These calculated values have been blurred a little, so none is exact

* HfO2 [Pca21], N_O-V_O complex: approximate HSE06 (remark: a level of N_O–v_O may be missing) binding energy, neutral complex from neutral partners 1.58 eV